Surrogate-model predictions

| Formula | Symmetry | Case | Theory | Remark | Result |
|---|---|---|---|---|---|
| wurtzite aluminum nitride | #186 | complex formed by a vanadium interstitial defect and a Mn interstitial defect | estimated HSE06 | shallow levels aren't counted | transition level ε(+4/+3) measured from the VBM 1.33 eV |
| monoclinic Ga2O3 | - | interstitial Li next to interstitial Mn | estimated HSE06 | shallow levels aren't counted | transition level above valence band (+3/+2) 2.23 eV |
| diamond cubic silicon | Fd3̄m | defect pair of a vanadium interstitial defect and substitutional B | surrogate hybrid DFT (HSE06) | shallow levels aren't counted | transition level ε(1+/0) measured from the VBM 0.83 eV |
| monoclinic HfO2 | - | complex of one Fe atom in an interstitial position and a single Nb atom replacing Hf at nearest-neighbour separation | estimated HSE06 | shallow levels aren't counted | E(0/-1) − E_VBM 4.45 eV |
| 4H-SiC | - | extra, interstitial H atom beside Ge in place of one C atom | ML-predicted HSE06 | shallow levels aren't counted | position of the +1/-1 level above the VBM 1.88 eV |
| α-Al2O3 | - | Mn_Al substitution paired with a Sn atom occupying an Al site | ML-predicted HSE06 | shallow levels aren't counted | transition level for 0/-1 relative to the VBM 6.23 eV |